Compound; Symmetry; Functional; Color coordinate L*
PtCu4; Immm, no. 71; ML-r2SCAN; 83.8
In2Pd9Sc; P4/mmm, no. 123; ML-r2SCAN; 83.5
ZrNi2S2Se; P21/m; ML-r2SCAN+rVV10; 65.6
Ca2MgCu3Sn4; P-4m2; ML-r2SCAN; 73.3
Al4Ir3FeCa2; P-4m2, no. 115; ML-r2SCAN; 81.6
MgRuCoSc; F-43m, no. 216; ML-r2SCAN; 77.2
AlNi8Hf3; R3m, no. 160; ML-r2SCAN; 80.4
Nb2TiC2; R-3m, no. 166; ML-r2SCAN; 77.1
Bi6Cd3ZnAs2; C2/m, no. 12; ML-r2SCAN+rVV10; 86.6
Pt2RhMg; Cmmm, no. 65; ML-r2SCAN; 86.8
Al2GaMg6; C2/c, no. 15; ML-r2SCAN; 93.8
CoNi4Be; C2/m; ML-r2SCAN; 84.3
LaRh2Sn; Pmmn; ML-r2SCAN; 77.4
Sc2RuPdC; Amm2; ML-r2SCAN; 74.2
SnPt9Zr2; P4/mmm, no. 123; ML-r2SCAN; 81.1
Au3Rh6Ir10Ca8; Cmmm, no. 65; ML-r2SCAN; 83.6
Pt3PdZn8Ca4; I-4, no. 82; ML-r2SCAN; 83.5
Sc3AgSe4; I4/mmm, no. 139; ML-r2SCAN+rVV10; 51.7
MnGaY; P-6m2, no. 187; ML-r2SCAN; 73.5
Sc6TaZr; P4/mmm, no. 123; ML-r2SCAN; 77.3
SrCuAg2; P4/mmm; ML-r2SCAN; 83.5
Pt8Ni3Mn2ZrMg2; P3m1, no. 156; ML-r2SCAN; 80.7
Ni9WSc2; P4/mmm, no. 123; ML-r2SCAN; 83.4
Al5Pt3Y2; Ibam, no. 72; ML-r2SCAN; 73.4